Predictions of a model fitted to DFT for materials that may not exist:

formula	method	remark	ideal work of separation with unrelaxed surfaces [J/m^2]
SiO₂ with an Os metal gate	ML-DFT-r2SCAN	a learned potential made the glass	0.82
Ag3Re on amorphous HfO2	ML-DFT-r2SCAN	a learned potential made the glass	0.62
HfO₂ with a Zr₃Ru metal gate, interfacial oxygen 4.5 nm⁻²	ML-DFT-r2SCAN	a learned potential made the glass	3.66
SiO₂ with a Re₃Pt metal gate	ML-DFT-r2SCAN	a learned potential made the glass	0.85
Al₂O₃ with a crystalline HfReN₂ metal gate, interfacial oxygen 4.5 nm⁻²	ML-DFT-r2SCAN	a learned potential made the glass	4.16
Al₂O₃ with a Mo₃Lu metal gate	ML-DFT-r2SCAN	a learned potential made the glass	2.92
crystalline SnZrC2 on amorphous ZrO2	ML-DFT-r2SCAN	a learned potential made the glass	1.82
ZrO₂ with an IrW metal gate	ML-DFT-r2SCAN	a learned potential made the glass	3.04